Surrogate-model predictions

estimated r²SCAN+rVV10 predicts that Ba$_3$SnO(100) with a Nb$_3$Sn(100) overlayer has a work of separation of 2.2 J/m2.

estimated r²SCAN+rVV10 predicts that KLaTe$_2$(10-14) with an Ag$_2$SO$_4$(011) overlayer has a work of separation of 1 J/m2.